- HgGa<sub>2</sub>Se<sub>2</sub> in R-3m, neutral V<sub>Ga</sub>, Ga-rich chemical potentials: ML-r2SCAN defect formation enthalpy ΔH<sub>f</sub> 2.3 eV